compound	space group	method	m_h* [m_e]
Li3Ba2TaN4	C2/c, monoclinic	ML-r2SCAN	2.85